To the reader: each result here is what a machine-learned model estimates the named functional would give, not a calculation or measurement. Some random noise has been added.

Result for Ni at an interstitial site added to a vacancy with two Zn on neighbouring lattice sites in silicon (remark: all defects neutral), surrogate HSE06 level, interstitial trapping energy: 2.13 eV.
We report the surrogate HSE06 binding energy (energy released when two neutral defects form a neutral pair) for a single Nb interstitial and the F_Ge substitutional defect in adjacent positions in the SiGe lattice as 2.42 eV.
Next is germanium containing interstitial S attached to the N2V complex, where surrogate HSE06 puts the trapping energy (energy released when the neutral cluster binds one more neutral interstitial) at 3.99 eV.
Result for one Co atom in an interstitial position and substitutional Y on the Si site on neighbouring sites in silicon, surrogate HSE06 level, pair stabilization energy (energy saved by combining two neutral defects into a neutral complex): 2.0 eV.
The entry for a defect pair in SiGe (F-43m) with Re occupying one Si site next to a single Zr interstitial records the surrogate HSE06 neutral-state binding energy as 2.0 eV.
For an interstitial Nb atom adjacent to the Ta_i defect in germanium (remark: all defects neutral), the pair binding energy expected from surrogate HSE06 is about 1.6 eV.
Surrogate HSE06 predicts the defect-pair binding energy (all species neutral, positive for attraction) for substitutional Te in the first coordination shell of Ga on the Ge sublattice in Ge (Fd-3m) to be 1.5 eV.
In surrogate HSE06, the binding energy (separated minus paired, all defects neutral) associated with a substitutional Ga atom in the first coordination shell of the Ru_i defect in Ge (Fd-3m) is about 1.3 eV.
Surrogate HSE06 puts the binding energy (neutral pair relative to its separate neutral parts, positive if bound) for one Pt atom in an interstitial position and Ta at a site normally held by Ge in adjacent positions in the SiGe, ordered as zinc blende (the real alloy is random) lattice at 2.4 eV.
Surrogate HSE06 | the S2V cluster in Ge (Fd-3m) | total binding energy (neutral cluster relative to all its separate neutral parts, positive if bound) | 4.5 eV
When Sc on the Ge sublattice immediately neighbouring the Ru_Ge substitutional defect in SiGe, ordered as zinc blende (the real alloy is random) is treated with surrogate HSE06, the defect binding energy (pair and separate parts all uncharged, positive means bound) is 1.0 eV.
Within the surrogate HSE06 approximation, the pair binding strength (energy by which the neutral pair lies below its separate neutral constituents) for the first-neighbour pair formed by Ru at a site normally held by Si and the Be-on-Ge substitution in SiGe (F-43m) takes the value 0.6 eV.
Surrogate HSE06 | the Au interstitial next to the W-on-Ge substitution in SiGe, ordered as zinc blende (the real alloy is random) | neutral-pair binding energy | 1.0 eV
Within surrogate HSE06, the binding energy for the first-neighbour pair formed by one Ta atom in place of a host Ge atom and Ni occupying one Ge site in SiGe, ordered as zinc blende (the real alloy is random) (remark: all defects neutral) comes to 1.4 eV.
For F at an interstitial site held at a vacancy whose nearest neighbours include one Se in Si, surrogate HSE06 gives the interstitial binding energy (relative to the existing neutral cluster and a distant neutral interstitial, positive if bound) as about 2.8 eV.
The surrogate HSE06 value of the interstitial binding energy (relative to the existing neutral cluster and a distant neutral interstitial, positive if bound) for interstitial Zn held at a cluster of four Si substituted next to a vacancy in germanium is 4.3 eV.
Here the total cluster binding energy for a vacancy whose nearest neighbours include two S and two C in Ge (Fd-3m) (remark: all defects neutral) is given by surrogate HSE06 as 4.97 eV.
For Sb occupying one Ge site and interstitial Ti side by side in Ge (Fd-3m), the neutral binding energy (referenced to the two isolated neutral defects, positive if pairing is favoured) at the surrogate HSE06 level of theory is 0.12 eV.
